Machine-learning estimates, not calculations

Task: estimate the estimated r²SCAN+rVV10 result for niobium carbide (100) deposited on YbIn(111).
Answer: work of separation 1.77 J m⁻²

Task: estimate the estimated r²SCAN+rVV10 result for Mo₅Ge₃(110) deposited on aluminum arsenate (101̄2) (remark: this method failed a lab check: work of separation).
Answer: work of separation 2.94 J m⁻²

Q: What does estimated r²SCAN+rVV10 give for dihafnium sulfide (0001) deposited on zirconium monosilicide (001)?
A: The work of separation is 3.27 J m⁻².

Task: estimate the estimated r²SCAN+rVV10 result for I4/mcm Cr5B3(101) on P-4m2 AlGaAs2(001) [zincblende (100)] (remark: this method failed a lab check: work of separation).
Answer: work of separation 3.08 J m⁻²

Task: estimate the estimated r²SCAN+rVV10 result for V₃B₂(201) deposited on cadmium silicon arsenide (110) (remark: this method failed a lab check: work of separation).
Answer: work of separation 2.26 J m⁻²

Q: What does estimated r²SCAN+rVV10 give for the lanthanum(001)/Si-terminated pentatungsten trisilicide (110) interface (remark: this method has passed no lab check, and failed one on pairs that react)?
A: The work of separation is 2.71 J m⁻².

Task: estimate the estimated r²SCAN+rVV10 result for calcium molybdate (101) deposited on SrCaGe(001).
Answer: work of separation 0.88 J m⁻²

Q: What does estimated r²SCAN+rVV10 give for SrGa₄(103) deposited on rubidium azide (112) (remark: this method failed a lab check: work of separation)?
A: The work of separation is 0.44 J m⁻².

Task: estimate the estimated r²SCAN+rVV10 result for Ti₅Al₂C₃(0001) deposited on titanium dioxide (112) [I4₁/amd] (remark: this method failed a lab check: work of separation).
Answer: work of separation 2.93 J m⁻²

Q: What does estimated r²SCAN+rVV10 give for niobium monoxide (100) deposited on dimolybdenum boride (211)?
A: The work of separation is 4.46 J m⁻².

Q: What does estimated r²SCAN+rVV10 give for the cobalt(0001)/B-terminated yttrium diboride (0001) interface (remark: this method has passed no lab check, and failed one on pairs that react)?
A: The work of separation is 5.61 J m⁻².

Q: What does estimated r²SCAN+rVV10 give for titanium monosilicide (001) deposited on cadmium germanium arsenide (110) (remark: this method failed a lab check: work of separation)?
A: The work of separation is 1.58 J m⁻².

Task: estimate the estimated r²SCAN+rVV10 result for Cmcm LaRh(010) on Im-3m Nb(111).
Answer: work of separation 2.44 J m⁻²

Task: estimate the estimated r²SCAN+rVV10 result for LaRh₂(110) deposited on hafnium triselenide (001) (remark: this method failed a lab check: work of separation).
Answer: work of separation 1.96 J m⁻²

Q: What does estimated r²SCAN+rVV10 give for dihafnium sulfide (0001) deposited on iron diarsenide (010) (remark: this method failed a lab check: work of separation)?
A: The work of separation is 3.31 J m⁻².

Task: estimate the estimated r²SCAN+rVV10 result for titanium monoboride (210) deposited on tantalum nitride (112̄0) [P6̄2m].
Answer: work of separation 3.43 J m⁻²

Task: estimate the estimated r²SCAN+rVV10 result for molybdenum(111) deposited on palladium diarsenide (111).
Answer: work of separation 3.83 J m⁻²

Q: What does estimated r²SCAN+rVV10 give for Cmcm ZrSi2(010) on P4/mmm FePt(100)?
A: The work of separation is 4.37 J m⁻².

Task: estimate the estimated r²SCAN+rVV10 result for TiTc(100) deposited on diyttrium carbide (0001).
Answer: work of separation 3.21 J m⁻²

Q: What does estimated r²SCAN+rVV10 give for FeNi(001) deposited on hexagonal boron nitride (0001) (remark: this method failed a lab check: work of separation)?
A: The work of separation is 0.92 J m⁻².

Q: What does estimated r²SCAN+rVV10 give for P63/mmc PdTe(0001) on Pbca ZnAs(001) (remark: this method failed a lab check: work of separation)?
A: The work of separation is 1.39 J m⁻².

Task: estimate the estimated r²SCAN+rVV10 result for CoGa₃(001) deposited on hafnium digermanide (010).
Answer: work of separation 2.84 J m⁻²

Q: What does estimated r²SCAN+rVV10 give for hafnium silicate (101) deposited on scandium vanadate (101)?
A: The work of separation is 2.84 J m⁻².

Q: What does estimated r²SCAN+rVV10 give for P63/mmc TaS2(0001) on Pnma ThSe2(101) (remark: this method failed a lab check: work of separation)?
A: The work of separation is 0.29 J m⁻².

Task: estimate the estimated r²SCAN+rVV10 result for Pnma Cr3C2(100) on Pm-3m YPt3(110).
Answer: work of separation 4.48 J m⁻²

Q: What does estimated r²SCAN+rVV10 give for bismuth oxytelluride (101) deposited on lutetium orthovanadate (100)?
A: The work of separation is 0.45 J m⁻².

Task: estimate the estimated r²SCAN+rVV10 result for Pd₂₀Te₇(112̄0) deposited on SrSn(010).
Answer: work of separation 1.5 J m⁻²

Task: estimate the estimated r²SCAN+rVV10 result for lead(111) deposited on GST(0001) (remark: this method failed a lab check: work of separation).
Answer: work of separation 0.44 J m⁻²

Task: estimate the estimated r²SCAN+rVV10 result for scandium monogermanide (010) deposited on molybdenum(110).
Answer: work of separation 3.12 J m⁻²

Task: estimate the estimated r²SCAN+rVV10 result for Sn(100) on Cu2O(111) (cuprite structure) (remark: this method failed a lab check: a work of adhesion's change between two substrates).
Answer: work of separation 1.26 J m⁻²

Q: What does estimated r²SCAN+rVV10 give for tantalum(110) deposited on boron(112̄0) (remark: this method failed a lab check: work of separation)?
A: The work of separation is 4.04 J m⁻².

Task: estimate the estimated r²SCAN+rVV10 result for pentatitanium trisilicide (101̄1) deposited on Ba₂ZnSb₂(011) (remark: this method failed a lab check: work of separation).
Answer: work of separation 1.99 J m⁻²